Estimated by a model fitted to DFT

We ran surrogate r²SCAN+rVV10 on YTaO4(010) with a Sn(100) overlayer (remark: this method failed a lab check: a work of adhesion's change between two substrates) and found that its ideal work of separation is 0.44 J m⁻².